Calculated results with some random noise added

Compound & Symmetry & Case & Method & Remark & Result \\
\hline
bixbyite In2O3 & - & Sn substituting for In adjacent to the F_i defect & approximate HSE06 & F_i can rearrange into a lower defect & binding energy (positive if they attract) (Fermi level at mid-gap) 0.33 eV \\
quartz-type GeO2 & - & substitutional F on the O sublattice paired with substitutional Hf on the Ge sublattice & approximate HSE06 & - & binding energy (positive if they attract) (between neutral defects) 0.16 eV \\
tetragonal SrTiO3 & I4/mcm & Mg on Ti's site next to Na on Sr's site & approximate HSE06 & sensitive to the host's soft mode; the perfect host can distort, which the reference lacks; the host may rearrange around Mg_Ti–Na_Sr(0); the host may rearrange around Mg_Ti(0) & binding energy of the pair in charge state 0 0.21 eV \\
monoclinic Ga2O3 & - & H_i-O_i complex & approximate HSE06 & - & reaction energy gain for H_i(+1) + O_i(0) → H_i–O_i(+1) 0.59 eV \\
wurtzite AlN & - & vacant aluminum site beside carbon substituting for nitrogen & approximate HSE06 & C_N–v_Al(0) can rearrange into a lower defect; C_N–v_Al can rearrange into a lower defect; v_Al can rearrange into a lower defect & binding energy of the neutral pair 2.35 eV \\
Si2N2O & Cmc21 & nearest-neighbour configuration of the O monovacancy and a vacancy on the Si sublattice & approximate HSE06 & v_Si can rearrange into a lower defect & binding energy (positive if they attract) (between neutral defects) 2.89 eV \\
hexagonal La2O3 & P-3m1 & one H atom in an interstitial position adjacent to the H_i defect & approximate HSE06 & - & binding energy of the neutral pair 3.83 eV \\
zinc-blende GaSb & F-43m & Be in place of one Ga atom paired with Si on the Sb site & approximate HSE06 & - & complex binding energy with E_F at mid-gap -0.69 eV \\